Approximate values from a learned model for possibly hypothetical materials (not simulated directly)

Pbam Bi2Al4O9(010)/Fd-3m Ge(111) interface by ML-r²SCAN+rVV10 => interface dipole potential -1.3 eV
GdScNiCo6 (Pbam) by ML-DFT-r2SCAN => elastic modulus 123 GPa
Ni2AgPd2Ru4 (I-4m2) by ML-DFT-r2SCAN => ρλ 11 ×10⁻¹⁶ Ω m²
Ag2In2Te3S (C2) by ML-r²SCAN+rVV10 shifted to the HSE06 gap => static refractive index n(0) 2.9
YCu2Au9 (P1) by ML-DFT-r2SCAN => mean interband ε″ (800–2500 nm) 52
Ca5TaN5 (Pbcm) by ML-DFT-HSE06 => Δn 0.03
KTlSO2 (C2/m) by ML-DFT-HSE06 => estimated minimum direct energy gap 3.2 eV
Ca10CeCuSn15 (I4mm) by ML-DFT-r2SCAN => spin polarisation of the current -10 %